Properties predicted by machine learning for materials that may not exist:

With ML-DFT (r2SCAN), we obtain for KCdO2 [C2/c] a total (electronic + ionic) dielectric constant of 8.8.
With an ML model of a dielectric-dependent hybrid+SOC, we obtain for the junction between SrZr$_{0.75}$Ge$_{0.25}$O$_3$ and SrSnO$_3$, strained to SrTiO$_3$ (001) (remark: this method failed a lab check) a barrier height for electrons going from SrZr$_{0.75}$Ge$_{0.25}$O$_3$ to SrSnO$_3$ of -1.86 eV.
Calculations on ML BiOI contacted by TaSe$_2$ with ML-r2SCAN+rVV10 yield a work per unit area to rigidly separate the interface of 0.24 J/m².
With ML-DFT (r2SCAN), we obtain for the (102) Ga$_4$GeSb$_2$Se surface [I$\bar{4}$2m, no. 121] an E$_{ads}$ of H$_2$O (r2SCAN) of -0.67 eV.
Calculations on cesium zinc chloride (Cs$_2$ZnCl$_4$) [Pnma, no. 62] with ML-r2SCAN+rVV10 yield a hole effective mass of 2.85 m_e.
Calculations on Fe6SeO12 [R-3] (at 300 K) with ML-DFT (r2SCAN) yield a k$_L$ (no isotope scattering) of 6.5 W m-1 K-1.
With ML-r2SCAN+rVV10, we obtain for bilayer PtTeSe (remark: this method failed a lab check) a work of separation of 0.387 J/m².
Calculations on the (1110) face of calcium scandium chromium oxide (CaScCr$_2$O$_8$) [I$\bar{4}$m2, no. 119] with ML-DFT (r2SCAN) yield a meta-GGA (r2SCAN) adsorption energy for *N of 1.85 eV.
Calculations on the Be-Mn-Al compound Be$_6$MnAl$_5$ [P2/m, no. 10] with ML-DFT (r2SCAN) yield a predicted VBM–CBM gap of 0.00 eV.
Calculations on CsCuPoTe$_3$ [P2$_1$2$_1$2$_1$, no. 19] with ML-DFT (r2SCAN) yield a predicted VBM–CBM gap of 0.67 eV.
With ML-r2SCAN+rVV10, we obtain for an isolated Si solute atom in Ga [R$\bar{3}$m, no. 166] a heat of solution ΔH$_{sol}$ from the pure element of 0.71 eV.
Calculations on ZnTe(110) [F$\bar{4}$3m] covered by Bi$_2$S$_3$(100) [Pnma] with ML-r2SCAN+rVV10 (remark: this method failed a lab check) yield a work of separation of 0.26 J/m².
Calculations on amorphous La66Fe34 oxynitride with 49% N with ML-DFT (r2SCAN) (remark: a learned potential made the glass) yield a zero-frequency dielectric constant of 25.1.
Calculations on the Al-In-Sn-Pd compound AlIn$_2$SnPd [Cm, no. 8] with ML-DFT (r2SCAN) yield a plasma frequency ω$_p$ of 5.66 eV.
Calculations on samarium tin fluoride (SmSnF$_7$) [P2$_1$/c, no. 14] with ML-DFT (r2SCAN) yield a modulus of rigidity of 31.7 GPa.
Calculations on non-crystalline Se$_{0.48}$Sb$_{0.28}$Ba$_{0.18}$Ge$_{0.06}$ with ML-DFT (r2SCAN) (remark: a learned potential made the glass) yield a zero-frequency dielectric constant of 22.6.
Calculations on the (111) face of Na-Pt-Ga compound Na$_4$Pt$_7$Ga$_6$ [Im$\bar{3}$m, no. 229] with ML-DFT (r2SCAN) yield a surface energy per unit area of 0.93 J/m².
With ML-r2SCAN+rVV10, we obtain for Pd(111) in contact with HfN(001) (remark: this method failed a lab check) a work of separation of 4.10 J/m².
Calculations on RbTl(BH$_4$)$_2$ [R$\bar{3}$m, no. 166] with ML-DFT (r2SCAN) yield a hole effective mass of 1.32 m_e.
Calculations on non-crystalline Te$_{0.47}$Si$_{0.3}$Ge$_{0.23}$ with ML-r2SCAN+rVV10 (remark: a learned potential made the glass) yield a formation energy of 0.08 eV atom⁻¹.
Calculations on BaRaH$_2$O$_3$ [Fdd2, no. 43] with ML-DFT (r2SCAN) yield a bulk modulus of 49.3 GPa.
Calculations on an amorphous SiO$_2$–HfO$_2$ dielectric stack incorporating a layer of Sc–Tc–O with cation fractions of 75% Sc and 25% Tc with ML-DFT (r2SCAN) (remark: a learned potential made the glass; this method failed a lab check; the HfO2 is largely crystalline) yield a ΔV$_T$ of -0.215 V.
Calculations on TaCu6Si3Ge3Rh21 [I-42m] with ML-DFT (r2SCAN) yield a formation energy per atom of -0.36 eV atom⁻¹.
Calculations on CsVO2Se [P-1] with ML-r2SCAN+rVV10 (remark: without LO-TO splitting) yield a maximum zone-center phonon frequency (no LO-TO splitting) of 923 cm^-1.